README: all listed values are machine-learned estimates of what the stated method would give and should not be cited as calculations or measurements. Some random noise has been added.

What does ML-r2SCAN+rVV10 give for the work of adhesion (energy per area to part the interface into relaxed surfaces, leaving the impurity where the energy is lower) of Sc (0001) on bixbyite-structured In2O3 (110) with 3.4e14 Cl atoms per square centimetre trapped beneath the film (remark: this method failed a lab check: a work of adhesion's change between two substrates)? 5.20 J/m².
We report the ML-DFT-HSE06 association energy (energy cost of separating the pair) for neutral defects for a Zr–C defect pair (Zr$_\text{i}$–C$_\text{Si}$) in elemental silicon as 0.7 eV.
If you need the incremental interstitial binding energy for the Cu_i defect held at a complex of one vacancy and two S on adjoining lattice sites in diamond cubic elemental silicon (remark: all defects neutral), ML-DFT-HSE06 gives 2.95 eV.
For Te replacing O paired with a vanadium interstitial defect in hexagonal lanthanum(III) oxide, the binding energy (positive if they attract) (between neutral defects) expected from ML-DFT-HSE06 is about 0.49 eV.
For the relaxed interfacial work of separation for In (101) on Ta2C (0001) with B impurities at 4.0e14 cm⁻² where the two meet (remark: not checked against measurements), the ML-DFT-r2SCAN value is 2.6 J/m².
What does ML-DFT-HSE06 give for the stepwise interstitial binding energy of interstitial Cr added to a monovacancy with two C substituted in its first shell in germanium (Ge) (remark: all defects neutral)? 4.70 eV.
Entry for the Cu (111)/NiGe (111) interface with C at a dose of 1.2e15 cm^-2 (remark: this method has passed no lab check, and failed one on pairs that react): ML-r2SCAN+rVV10 interfacial work of separation (both surfaces relaxed, impurity retained by the one that binds it more strongly) = about 1.4 J/m².
Method: ML-DFT-HSE06; property: complex binding energy (neutral pair from neutral constituents, energy released on pairing); structure: Hᵢ–Mn(Ga) in beta-Ga₂O₃; value: 0.9 eV.
The ML-DFT-HSE06 value of the binding energy of the added interstitial for an interstitial Co atom added to the dopant-decorated vacancy Te4V in diamond-cubic Ge (remark: all defects neutral) is 1.6 eV.
Note on F on O's site next to interstitial F in cubic Y2O3 (Ia-3): binding energy (positive if they attract) (between neutral defects) with ML-DFT-HSE06 is 3.97 eV.
The table lists the ML-DFT-HSE06 association energy (neutral pair from neutral constituents, energy released on pairing) for the complex formed by a substitutional Ca dopant and a substitutional B dopant in diamond-cubic Ge as 1.0 eV.
The binding energy of the complex (energy cost of separating the pair) for neutral pair from neutral constituents for Cr on Ti's site next to interstitial Au in anatase TiO2 (I41/amd), according to ML-DFT-HSE06, is 0.46 eV.
The complex binding energy (isolated defects minus complex) for neutral pair from neutral constituents obtained with ML-DFT-HSE06 for the complex formed by a Sc interstitial and a Re-for-In substitution in ZB indium monophosphide is 0.72 eV.
With the ML-DFT-r2SCAN functional, the segregation energy (dopant energy at the best interface site minus that inside the semiconductor) for Co at an interstitial site at the plane of contact between Ta5Sb4 (relaxed from COD 2008329) and Ge (111) (remark: an idealized interface) works out to about -2.85 eV.
